Estimates for ideal, clean interfaces

Formula	Method	Remark	Work of separation [J/m²]
Pb(001) on a Ta-terminated TaN(10$\bar{1}$1) (tungsten carbide type) substrate	ML-r2SCAN+rVV10	this method has passed no lab check, and failed one on pairs that react	2.2
ScAs(100) [Fm$\bar{3}$m] on PbClF(001) [P4/nmm]	ML-r2SCAN+rVV10	this method failed a lab check: work of separation	0.3